FeVSe2 (0001) (No. 164) by ML-r2SCAN → workfunction 5.0 eV